{"formula": "SrErAgSe2S", "sg": "Cmcm", "xc": "ML-r2SCAN", "conduction-band effective mass [m_e]": 0.64}